Surrogate-model predictions

When a film of P4/mmm K2PtCl4(001) on Pm-3m Ca3SnO(100) is calculated with ML-predicted r2SCAN+rVV10, the ideal work of separation is 1.2 J/m^2.

When a film of Im-3m K(100) on I41/a SrWO4(001) is calculated with ML-predicted r2SCAN+rVV10 (remark: this method failed a lab check: work of separation), the ideal work of separation is 0.4 J/m^2.

When a film of I4/mcm Mo5Si3(100) on P42/mnm MnF2(100) is calculated with ML-predicted r2SCAN+rVV10 (remark: this method failed a lab check: work of separation), the ideal work of separation is 1.2 J/m^2.

When Pm-3m Ti3AlN(111) on Fm-3m ScSb(100) is calculated with ML-predicted r2SCAN+rVV10, the ideal work of separation is 2.3 J/m^2.

When a film of Fm-3m PrH2(110) on Pmmn TaNi3(001) is calculated with ML-predicted r2SCAN+rVV10, the ideal work of separation is 2.4 J/m^2.

When Pt3Sn(111)/CaCO3(10−14) is calculated with ML-predicted r2SCAN+rVV10 (remark: this method failed a lab check: a work of adhesion's change between two substrates), the ideal work of separation is 0.7 J/m^2.

We ran ML-predicted r2SCAN+rVV10 on Ce(001)/Hf-terminated SrHfO3(101) (remark: this method failed a lab check: a work of adhesion's change between two substrates) and found that its ideal work of separation is 1.8 J/m^2.

When a film of Fm-3m YH2(111) on R-3m PdCoO2(01-12) is calculated with ML-predicted r2SCAN+rVV10, the ideal work of separation is 2.7 J/m^2.

We ran ML-predicted r2SCAN+rVV10 on a film of Pa-3 PdAs2(100) on F-43m ZnTe(100) (remark: this method failed a lab check: work of separation) and found that its ideal work of separation is 0.7 J/m^2.

We ran ML-predicted r2SCAN+rVV10 on a film of P63/mmc C(0001) on P63/mmc Be(10-10) and found that its ideal work of separation is 0.4 J/m^2.

When a film of Pm-3m MgPd(110) on I4/mcm Zr2Ni(101) is calculated with ML-predicted r2SCAN+rVV10, the ideal work of separation is 2.8 J/m^2.

When a film of R-3m Ti8C5(0001) on Fd-3m Si(111) is calculated with ML-predicted r2SCAN+rVV10 (remark: this method failed a lab check: work of separation), the ideal work of separation is 4.1 J/m^2.